These calculated values have been blurred a little, so none is exact.

Estimated transition level below conduction band (+2/+1) for Ga-site Ge neighboring O-site N (Ge_Ga–N_O) in β-Ga2O3 (approximate HSE06): 3.26 eV.
This section concerns In diffusing interstitially in ZrO2 (P2_1/c, monoclinic, charge state +1), whose upper bound on the migration barrier (in all three dimensions) in approximate r²SCAN is 1.81 eV.
The approximate HSE06 value of the transition level below conduction band (+2/0) for O-site S neighboring an O interstitial (S_O–O_i) in monoclinic Ga2O3 (remark: S_O–O_i(+2) has rearranged away from the named sites) is about 1.71 eV.
The approximate r²SCAN conduction band offset (Si0.5Ge0.5 less Si) for the interface between the Si0.5Ge0.5 film and the Si(111) substrate (remark: the alloy is an ordered stand-in) is about 0.24 eV.
The approximate r2SCAN (VASP, relaxed) number for the segregation energy from the bulk of In for Si in plane 2 (site 4, with 1 Ti and 4 Si as neighbours) at a contact of amorphous Ti0.50Si0.50 on Si, sample 4 is -1.13 eV.
The lowest energy found relative to the nearest pair (charge +2, 3.73 Å apart) for Ca on Ga's site next to a vacancy of N in wurtzite GaN (P63mc), according to approximate r²SCAN, is 1.28 eV.
Applied to an InGa3N4(010) [wurtzite (11-20)]/hexagonal GaN(11-20) stack, approximate r2SCAN+rVV10 with HSE06 band edges gives the conduction offset (film less substrate) as about -0.93 eV.
Approximate r²SCAN binding energy (positive if they attract) (Y_Hf(-1) + v_O(-2) → Y_Hf–v_O(-3)) for Hf-site Y neighboring a missing O atom (Y_Hf–v_O) in ferroelectric orthorhombic HfO2: about 0.1 eV.
With approximate r²SCAN, the segregation energy (from the interior of GaAs) for Mg incorporated on Al or Ga sites at the AlAs/GaAs(001) heterojunction interface (at a coverage of 0.78 × 10¹⁴ atoms cm⁻²) is 0.05 eV.
Property: migration barrier (within the (0 0 1) plane); system: Cl diffusing interstitially in WS2 (P6_3/mmc, bulk 2H, charge state -1) (remark: r2SCAN's barrier changed by -0.32 eV from the smaller supercell to the larger, so it may not be converged in the cell's size); approximate r²SCAN value: about 1.57 eV.
Modelling Zn-site Ga neighboring Zn-site Mg (Ga_Zn–Mg_Zn) in ZnO with approximate r²SCAN, one finds that the lowest energy found relative to the nearest pair (charge +1, 4.56 Å apart) is about -0.2 eV.
